# Machine-learning estimates (not simulated directly)

Calculations on TiSi-terminated Mn5Si3-structured Ti5Si3(10−11) with a CuAu(101) overlayer with ML-r2SCAN+rVV10 (remark: this method failed a lab check) yield a work of separation W_sep of 2.99 J/m^2.

With ML-r2SCAN+rVV10, we obtain for rock salt-structured ZrC(001) with a CuZn(110) overlayer (remark: this method failed a lab check) a work of separation W_sep of 2.18 J/m^2.

Calculations on zircon-structured ScPO4(100) with a Bi(0001) overlayer with ML-r2SCAN+rVV10 (remark: this method failed a lab check) yield a work of separation W_sep of 0.30 J/m^2.

With ML-r2SCAN+rVV10, we obtain for M′-fergusonite-structured YTaO4(010) with a Pb(001) overlayer (remark: this method failed a lab check) a work of separation W_sep of 0.33 J/m^2.

Calculations on fluorite-structured CdF2(110) with a TiAl(101) overlayer with ML-r2SCAN+rVV10 (remark: this method failed a lab check) yield a work of separation W_sep of 2.16 J/m^2.

With ML-r2SCAN+rVV10, we obtain for rock salt-structured KBr(110) with a Re(0001) overlayer (remark: this method failed a lab check) a work of separation W_sep of 0.55 J/m^2.

With ML-r2SCAN+rVV10, we obtain for MgB-terminated aluminium diboride-structured MgB2(10−14) with a Sb(0001) overlayer (remark: this method failed a lab check) a work of separation W_sep of 0.95 J/m^2.

With ML-r2SCAN+rVV10, we obtain for ilmenite-structured MgTiO3(0001) with an Al3Sc(111) overlayer (remark: this method failed a lab check) a work of separation W_sep of 1.04 J/m^2.